README: all listed values are machine-learned estimates of what the stated method would give and should not be cited as calculations or measurements. Some random noise has been added.

As for monolayer WS2 containing the H_S substitutional defect and substitutional As on the S site as nearest neighbours, the defect binding energy (pair and separate parts all uncharged, positive means bound) with ML-HSE06 comes out at 1.1 eV.
For a pair of adjacent defects in C comprising one Pt atom in an interstitial position and an extra Zr atom between lattice sites, ML-HSE06 gives the binding energy (neutral pair relative to its separate neutral parts, positive if bound) as 4.6 eV.
For the Pd interstitial and Cl at a site normally held by O in adjacent positions in the bixbyite Y2O3 lattice, the neutral-state binding energy expected from ML-HSE06 is about 0.7 eV.
ML-HSE06 puts the neutral-pair binding energy (positive when the pair is more stable than its separate neutral parts) for a complex of interstitial Na and interstitial Cu at nearest-neighbour separation in WS2 (P63/mmc) at 1.0 eV.
The ML-HSE06 data give the neutral-state binding energy for a defect pair in InP with substitutional F on the P site next to Si on the In sublattice as -0.03 eV.
Density functional theory with ML-HSE06 puts the neutral-state binding energy for the defect formed when a vacancy on the In sublattice captures an interstitial Au atom in In0.5Ga0.5As, with In and Ga in alternate (001) planes (the real alloy is mostly random) at about 2.6 eV.
Result for substitutional Se on the O site and Al at an interstitial site side by side in HfZrO4 (Pc) (remark: all defects neutral), ML-HSE06 level, binding energy: about -0.4 eV.
For a pair of adjacent defects in monoclinic ZrO2 comprising an extra W atom between lattice sites and the Ru_i defect, the complex binding energy (sum of the two neutral formation energies minus that of the neutral pair) at the ML-HSE06 level of theory is 0.7 eV.
This section concerns the first-neighbour pair formed by Cl substituting for Sb and the Ca-on-Ga substitution in GaSb, whose complex binding energy (sum of the two neutral formation energies minus that of the neutral pair) in ML-HSE06 is about 2.41 eV.
Evaluating the defect-defect binding energy for Zr substituting for Si in the first coordination shell of the F interstitial in orthorhombic Si2N2O (remark: all defects neutral) with ML-HSE06 gives about 1.5 eV.
System: one Cl atom in place of a host O atom as a nearest neighbour of a single Na interstitial in TiO2 (I41/amd); functional: ML-HSE06; pair binding strength (energy by which the neutral pair lies below its separate neutral constituents): -0.6 eV.
We report the ML-HSE06 pair stabilization energy (energy saved by combining two neutral defects into a neutral complex) for substitutional Ag on the Ga site adjacent to Re substituting for Ga in zinc-blende GaSb as 0.4 eV.
For the pair binding energy (neutral charge states, negative if unbound) of a defect pair in GaP (F-43m) with a single F atom replacing P next to vanadium at an interstitial site, ML-HSE06 yields 1.9 eV.
Density functional theory with ML-HSE06 puts the neutral-pair binding energy for InGaAs2 containing S substituting for As and Ta at a site normally held by Ga as nearest neighbours at 0.45 eV.
With ML-HSE06, the neutral-pair binding energy (positive when the pair is more stable than its separate neutral parts) for interstitial Au and a vacant In site on neighbouring sites in crystalline InGaZnO4, with Ga and Zn ordered in rows is 5.6 eV.
